Learned estimates of DFT results for real and hypothetical materials:

Formula  Space group  Theory  Hyperbolic window width [eV]
tetragonal Sr3Mg2Mn5C5  P4/nmm  ML-r²SCAN+rVV10  0.00